ML estimates

Calculations on amorphous Ge63Mg30Sc7 oxide with ML-hybrid DFT (HSE06) (remark: a learned potential made the glass) yield a predicted bandgap with tail states of 4.60 eV. With ML-hybrid DFT (HSE06), we obtain for amorphous Te-Al-Ge (14 at.% Al and 11 at.% Ge, balance Te) (remark: a learned potential made the glass) a predicted gap without tail states of 1.35 eV. Calculations on amorphous Se-Ge-As (13 at.% Ge and 13 at.% As, balance Se) with ML-hybrid DFT (HSE06) (remark: a learned potential made the glass) yield a predicted gap without tail states of 2.32 eV. With ML-hybrid DFT (HSE06), we obtain for amorphous Ga-Ge (22 at.% Ge, balance Ga) (remark: a learned potential made the glass) a predicted gap without tail states of 1.86 eV. Calculations on amorphous Sb48Sr31Y21 oxynitride with 12% N with ML-DFT (r2SCAN) (remark: a learned potential made the glass) yield a predicted bandgap with tail states of 2.68 eV. Calculations on amorphous (Ga0.72Sc0.28)2O3 with ML-hybrid DFT (HSE06) (remark: a learned potential made the glass) yield a predicted bandgap with tail states of 4.44 eV. Calculations on amorphous Si86Mg14 oxynitride with 27% N with ML-DFT (r2SCAN) (remark: a learned potential made the glass) yield a predicted bandgap with tail states of 3.69 eV. With ML-hybrid DFT (HSE06), we obtain for amorphous SiAlON (24.7 at.% Si, 13.3 at.% Al, 47.8 at.% O and 14.3 at.% N) (remark: a learned potential made the glass) a predicted bandgap with tail states of 4.78 eV. Calculations on amorphous SiYON (28.6 at.% Si, 10.6 at.% Y, 36.5 at.% O and 24.3 at.% N) with ML-DFT (r2SCAN) (remark: a learned potential made the glass) yield a predicted bandgap with tail states of 3.53 eV. Calculations on amorphous SiTaON (21.7 at.% Si, 10.7 at.% Ta, 62.1 at.% O and 5.4 at.% N) with ML-DFT (r2SCAN) (remark: a learned potential made the glass) yield a predicted bandgap with tail states of 3.14 eV. Calculations on amorphous Si-Sr-O (cation ratio Si:Sr = 83:17) with ML-hybrid DFT (HSE06) (remark: a learned potential made the glass) yield a predicted bandgap with tail states of 5.46 eV. With ML-DFT (r2SCAN), we obtain for amorphous silicon lanthanum yttrium oxide (Si0.61La0.33Y0.06O1.805) (remark: a learned potential made the glass) a predicted bandgap with tail states of 4.58 eV.